# A fitted model's guesses for real and hypothetical materials (not simulated directly)

Calculations on interstitial O in Sr3TeO6 [R-3] with ML-DFT-HSE06 (remark: further charges may be stable) yield a charge-state transition level (+/0) referenced to the VBM of 0.97 eV.

With ML-r2SCAN and r2SCAN+rVV10, we obtain for Sr4GeTe5 [I4, tetragonal] an electronic contribution to the dielectric constant of 6.85.

Calculations on TiIr3 on H-terminated diamond (111) with ML-r2SCAN with HSE06 band edges (remark: this method failed a lab check) yield an n-type Schottky barrier of 4.67 eV.

With ML-DFT-r2SCAN, we obtain for Ni2PdInB [P4/mmm] an intraband plasma frequency of 4.18 eV.